Surrogate-model predictions

monoclinic Ga2O3, C-Ni pair (C_{O}–Ni_{Ga}) by estimated HSE06 => E_bind (Fermi level at the host's own trapped hole's level, isolated defects minus complex) 1.67 eV
3C-SiC (F-43m), S-K pair (S_{Si}–K_{i}) by estimated HSE06 (remark: shallow levels aren't counted) => (+/0) thermodynamic transition level above the valence band edge 2.22 eV
diamond-cubic C (Fd-3m), diffusion of the Hf_{C}-Vac_{C} complex, charge state -2 by ML-r²SCAN => migration barrier 8.35 eV
bixbyite In2O3 (Ia-3), As on O's site next to interstitial C by surrogate HSE06 => E_bind ((As_{O}-C_{i})³⁺ formed from As_{O}⁺ + C_{i}²⁺, isolated defects minus complex) 1.94 eV
α-quartz SiO2 (P3_221), N-Be pair (N_{O}–Be_{i}) by estimated HSE06 => E_bind ((N_{O}-Be_{i})⁺ formed from N_{O}⁻ + Be_{i}²⁺, isolated defects minus complex) 4.05 eV
sphalerite ZnSe, O-Li pair (O_{Se}–Li_{i}) by ML-estimated HSE06 => E_bind (n-type limit, EF = Ec, isolated defects minus complex) 0.16 eV
m-HfO2, C-Cr pair (C_{i}–Cr_{i}) by ML-HSE06 (remark: shallow levels aren't counted) => (3-/4-) thermodynamic transition level above the valence band edge 5.52 eV
zinc-blende GaAs (F-43m), I on As's site next to Si on Ga's site by ML-estimated HSE06 => E_bind (p-type limit, EF = Ev, isolated defects minus complex) -0.87 eV
InGaZnO4 (P2/m), Al on Ga's site next to P on O's site, an ordered alloy by ML-predicted HSE06 => E_bind (neutral pair from neutral constituents, isolated defects minus complex) -0.08 eV
monoclinic ZrO2 (P21/c), Re on Zr's site next to S on O's site by ML-predicted HSE06 (remark: shallow levels aren't counted) => (5+/3+) thermodynamic transition level above the valence band edge 1.3 eV
α-Al2O3, Ga-P pair (Ga_{Al}–P_{O}) by estimated HSE06 => E_bind ((Ga_{Al}-P_{O})⁺ formed from Ga_{Al}⁰ + P_{O}⁺, isolated defects minus complex) 0.35 eV
rutile SnO2 (P4_2/mnm), interstitial vanadium diffusion, charge state +5 by surrogate r²SCAN => migration barrier 0.64 eV
anatase TiO2 (I41/amd), Nb on Ti's site next to interstitial Cu by ML-HSE06 => E_bind ((Nb_{Ti}-Cu_{i})⁴⁺ formed from Nb_{Ti}⁺ + Cu_{i}³⁺, isolated defects minus complex) -0.22 eV
wurtzite ZnO (P6_3mc), N-Se pair (N_{O}–Se_{O}) by estimated HSE06 => E_bind ((N_{O}-Se_{O})⁺ formed from N_{O}⁺ + Se_{O}⁰, isolated defects minus complex) 0.82 eV
zinc-blende GaP (F-43m), Y-vacancy pair (Y_{Ga}–Vac_{Ga}) by estimated HSE06 (remark: shallow levels aren't counted) => (-/2-) thermodynamic transition level above the valence band edge 0.87 eV
zircon (ZrSiO4), Sb-Y pair (Sb_{Zr}–Y_{Si}) by estimated HSE06 (remark: shallow levels aren't counted) => (0/2-) thermodynamic transition level above the valence band edge 4.57 eV